Predictions of a model fitted to DFT for possibly hypothetical materials (not calculations):

[ML-HSE06 with spin–orbit coupling] In0.75Al0.25As0.375Sb0.625–InxAl1−xAs (x = 0.75) heterointerface on a (001) InAs0.625Sb0.375 substrate (remark: this method failed a lab check): valence band offset E_v(In0.75Al0.25As0.375Sb0.625) − E_v(In0.75Al0.25As) = 0.24 eV